monoclinic AuLa₂Ni₂₇Pt₅ (C2/m, no. 12) was studied in ML-r2SCAN meta-GGA, where its lowest plasmon equals 12.0 eV.
Within ML-r2SCAN+rVV10, tetragonal As₂Ca₄NaP (P4/mmm, no. 123) is found to have a hole density of states mass of 1.06 m_e.
The (013) surface of Cs2VF6 (Immm) was studied in ML-r2SCAN+U, where its tensile surface stress averaged over directions equals 0.11 N/m.
tetragonal Ga₄Pd₅Si (P4/mmm, no. 123) was studied in ML-r2SCAN meta-GGA, where its interband ε2 (0.75 eV) equals 32.6.